formula, space group, functional, log moment slope with log volume
fergusonite NbCeO4, -, ML-r2SCAN+U, 0.11
VIn2Pt12Se3S13, Pm, ML-r²SCAN, 0.89
Sc6MnGe2, P-62m, ML-r²SCAN, 0.79
AgReCu6Sb2F30, "P-1, #2", ML-r²SCAN, -0.01